ML estimates (not first-principles results)

ML-r2SCAN meta-GGA run on tetragonal Ge2OS6Sr2Zn (space group P-421m), neutral S-site vacancy (V_S), S-rich growth conditions finished: formation enthalpy = 1.77 eV
ML-r²SCAN+U run on beta-MnO5Te2, neutral Te-site vacancy (V_Te), Te-rich growth conditions finished: formation enthalpy = 3.43 eV